Formula; Method; Remark; Predicted gap with tail states [eV]
non-crystalline Si₀.₆₆Al₀.₃₄O₀.₉₃₄N₀.₅₉₇; ML-r²SCAN; a learned potential made the glass; 3.6
amorphous Si60Ta23Mg14Ti3 oxide; ML-r²SCAN; a learned potential made the glass; 3.6